A fitted model's guesses for materials that may not exist (not first-principles results):

Q: What does ML-r2SCAN give for monoclinic titanium(III) metaphosphate (TiP3O9) (C2/c)?
A: The magnetic moment is 0.06 μB per atom.